* BaCaAlNbO₆ in No. 216: ML-r²SCAN formation energy -3.24 eV/atom
* glassy Co₅Mo₇₇Ni₁₁Si₇: ML-r²SCAN (remark: a learned potential made the glass; the modulus is about 15% above a fully relaxed glass's) Young's modulus 176 GPa
* Sc₂Te₂Se in No. 166: ML-r²SCAN shear modulus 15.5 GPa
* MgGa₂S₄ (2L): ML-r2SCAN+rVV10 (remark: this method failed a lab check) work of separation 0.253 J/m²
* Mg₃ScN₃ in No. 1, neutral N vacancy, N-rich: ML-r²SCAN formation energy 3.60 eV
* In0.1875Al0.25Ga0.5625As/GaAs0.875P0.125 on GaAs(110): ML-HSE06+SOC (remark: this method failed a lab check) hole barrier from the first layer into the second 0.01 eV
* Al3SbO7 in P1: ML-r2SCAN+U static dielectric constant 9.8
* BaAg₄Te₄OsSe₁₁Br₄ in No. 31: ML-r²SCAN hole mass 1.73 m_e
* MgP₂(001) slab in No. 141: ML-r2SCAN+rVV10 ionization potential 4.62 eV
* amorphous W93Ge7 oxide: ML-r²SCAN (remark: a learned potential made the glass) static dielectric constant 11.5
* amorphous (SiO₂)₀.₅₆₁(Al₂O₃)₀.₂₆₆(B₂O₃)₀.₁₇₃: ML-r²SCAN (remark: a learned potential made the glass) static dielectric constant 4.89
* Sc₃Mn₂Cr₄Co₃ in No. 12: ML-r2SCAN, quasi-harmonic to first order mean linear thermal expansion at 300 K by r2SCAN 11.5 10⁻⁶/K
* CaInCu₂(0001) slab in No. 194: ML-r²SCAN work function 2.42 eV
* ZnGaPS in No. 160: ML-r²SCAN hole mass 0.50 m_e
* MnNi2Al3 in P-3m1: ML-r²SCAN bulk modulus 139 GPa
* tetragonal In₂S₃, H interstitial: ML-r2SCAN with HSE06 band edges (remark: further charges may be stable) transition level above valence band (+1/0) 1.84 eV
* PdPt₁₄Al in No. 38: ML-r²SCAN predicted band gap 0.00 eV
* La2TaTi2NbO12 in I212121, (100) surface, from the bulk band edges: ML-r²SCAN ionization potential 6.85 eV
* La14Ti12O45 in P1: ML-r²SCAN hole mass 5.2 m_e
* amorphous Bi44Si30Ge26 oxide: ML-r2SCAN+rVV10 (remark: a learned potential made the glass) formation energy -1.96 eV/atom
* monolayer HfS₂/Ag (100): ML-r2SCAN+rVV10 with HSE06 band edges (remark: this method failed a lab check) electron barrier 0.25 eV
* Ca2TiO4 in P-1: ML-r²SCAN bulk modulus 89 GPa
* Ti8CN4 in R-3m: ML-r²SCAN bulk modulus 205 GPa
* amorphous Co72Al28 oxide: ML-r²SCAN (remark: a learned potential made the glass) static dielectric constant 11.9